According to ML-DFT (r2SCAN), Ba8Au2Sn3 (Pm-3m) has a plasmonic quality −ε1/ε2 at 633 nm of 0.04. At the ML-DFT (r2SCAN) level, Pt3Ir (P-6m2) shows a plasmonic quality −ε1/ε2 at 633 nm of 0.93. At the ML-DFT (r2SCAN) level, Ga2Pt4Au3 (C2/m) shows a plasmonic quality −ε1/ε2 at 633 nm of 0.35. According to ML-DFT (r2SCAN), CaYIr4 (F-43m) has a plasmonic quality −ε1/ε2 at 633 nm of 0.38.